ML estimates for known or invented materials (not calculations):

Y2S2Se [I4/mmm] by an ML model of an optimally tuned hybrid with spin-orbit coupling -> estimated band-gap energy 1.88 eV
Si12B4C15 [I-43m] by ML-hybrid DFT (HSE06) -> estimated band-gap energy 2.34 eV
InS [I4/mmm] by ML-GW (G0W0@r²SCAN) -> estimated band-gap energy 0.77 eV
potassium platinum arsenide (KPt6As5) [C2/m] by ML-hybrid DFT (HSE06) -> estimated band-gap energy 0.00 eV